# Values estimated by a neural network for known or invented materials (not calculations)

U2ScKO8 in P-3m1, No. 164 was studied in ML-r²SCAN + spin-orbit coupling, where its spin-splitting coefficient α for conduction electrons equals 0.0000 eV Å.
FrGdSc3Se5O3 in C2/m was studied in ML-r²SCAN + spin-orbit coupling, where its spin-splitting coefficient α for conduction electrons equals 0.0000 eV Å.
Ba8K4SbAs3O4 in Pmm2, No. 25 was studied in ML-r²SCAN + spin-orbit coupling, where its spin-splitting coefficient α for conduction electrons equals 0.0989 eV Å.
CH7N5O3 in P-1 was studied in ML-r²SCAN + spin-orbit coupling, where its spin-splitting coefficient α for conduction electrons equals 0.0000 eV Å.
Within ML-r²SCAN + spin-orbit coupling, PuRh2Li3S6 in C2/m, No. 12 is found to have a spin-splitting coefficient α for conduction electrons of 0.0000 eV Å.
HgBeTl2Br6 in R3, No. 146 was studied in ML-r²SCAN + spin-orbit coupling, where its spin-splitting coefficient α for conduction electrons equals 0.1380 eV Å.
Within ML-r²SCAN + spin-orbit coupling, Bi3Tl10Ca3F25 in Cmcm, No. 63 is found to have a spin-splitting coefficient α for conduction electrons of 0.0000 eV Å.
La2Ti3O9 in P-1 was studied in ML-r²SCAN + spin-orbit coupling, where its spin-splitting coefficient α for conduction electrons equals 0.0000 eV Å.